ML estimates for materials that may not exist:

film of lanthanum dicarbide on β-Ga$_{2}$O$_{3}$ (001)
functional: ML-r2SCAN with HSE06 band edges
remark: this method failed a lab check
electron barrier: 0.0 eV

Al$_{0.875}$Ga$_{0.125}$P$_{0.6875}$Sb$_{0.3125}$/Ga$_{0.25}$In$_{0.75}$P heterojunction, (110) orientation, at the in-plane lattice constant of Ge
functional: ML-HSE06 with spin–orbit coupling
remark: this method failed a lab check
hole barrier from the first layer into the second: 0.2 eV